Rough figures, taken from calculations and perturbed at random

Calculations on a complex of P on the Si sublattice and interstitial H at nearest-neighbour separation in 4H-SiC with approximate HSE06 yield a binding energy with pair and constituents neutral of 2.47 eV.
With approximate HSE06, we obtain for a complex of substitutional Zn on the Al site and Ca at a site normally held by Al at nearest-neighbour separation in corundum (Al2O3) (remark: the host may rearrange around Ca_Al–Zn_Al(+1)) a pair binding energy (Ca_Al(+1) + Zn_Al(0) → Ca_Al–Zn_Al(+1)) of 1.24 eV.
Calculations on substitutional Y on the Hf sublattice beside C on the O site in monoclinic HfO2 with approximate HSE06 (remark: C_O–Y_Hf(+5) has rearranged away from the named sites; C_O–Y_Hf(+5) may not be converged) yield a position of the +5/+3 level above the VBM of 2.04 eV.